Estimates, from a fitted model

# ML-estimated formation enthalpy [eV per atom]; ML-estimated rigidity [gigapascals]; ML-estimated bulk modulus [GPa]
TlO = -0.78 18.6 59
LaO = -3.13 66 129
CdEu = -0.40 19.1 31.3
Sn4Pr = -0.49 22.4 55
TeSeO6 = -0.82 39.7 41.5
lithium chlorate = -0.78 15.5 27.4
AlLiCs2F6 = -3.49 16.8 30.5
MoSmN3 = -0.99 72 158
Eu2Ge2O7 = -2.72 51 123
Ag12As4S13 (I-43m) = -0.16 7.6 29.2
Ni2Pr2Ge = -0.58 25.7 78
FeNaBa9P6S26 = -1.45 16.2 35.0
FeTeO4 = -1.39 60 111
Cd2Cl9CoCs3 = -1.74 12.1 26.5
Ce0.5Sb0.5Te1.85 = -0.81 19.2 40.3
Ca2.85Sr0.15WO6 = -3.04 64 125